Formula & Space group & System & Functional & Site-exchange energy for two neighboring atoms [eV] \\
\hline
tetragonal CCaPdRh$_2$ & #123 & pair of C_Rh and Rh_C antisite defects, charge: 0 & ML-r2SCAN & 4.3 \\
triclinic As$_{16}$Hg$_7$Ru & #1 & pair of Ru_Hg and Hg_Ru antisite defects, charge: 0 & ML-r2SCAN+rVV10 & 1.9 \\
tetragonal Cu$_2$Ir$_2$La & #123 & pair of Ir_Cu and Cu_Ir antisite defects, charge: 0 & ML-r2SCAN & 0.4 \\
LaZn4 & I4/mmm & La and Zn on each other's sites, charge: 0 & ML-r2SCAN & 3.0 \\
monoclinic Na$_2$O$_7$Os & #4 & pair of Na_O and O_Na antisite defects, charge: 0 & ML-r2SCAN & 2.0 \\
rhombohedral C$_2$HfW & #166 & pair of W_Hf and Hf_W antisite defects, charge: 0 & ML-r2SCAN & 1.2 \\
NaY$_4$Sc$_2$Ag$_5$Te$_2$ & R-3m & Na–Te antisite pair, charge: 0 & ML-r2SCAN & 1.2 \\
GaBi2 & P21/c & Bi and Ga on each other's sites, charge: 0 & ML-r2SCAN & 0.9 \\